Machine-learning estimates for materials that may not exist (not first-principles results)

ML-HSE06 with spin–orbit coupling gives the In0.25Al0.75As/In0.6875Al0.1875Ga0.125As interface (substrate: InP(001)) (remark: this method failed a lab check) an Ec(second layer) - Ec(first layer) of -0.70 eV.
ML-r²SCAN+rVV10 with HSE06 band edges predicts that PtCoO2(01-12) deposited on InPS4(100) (remark: this method failed a lab check) has an Ec − EF at the interface of 1.70 eV.
ML-r²SCAN predicts that K2PrSbS4 [C222_1, orthorhombic] (remark: 4f levels left out) has a predicted band gap of 1.59 eV.
ML-r²SCAN predicts that a-Al16.8B13.6La9.6O60 (remark: a learned potential made the glass) has a static relative permittivity of 10.8.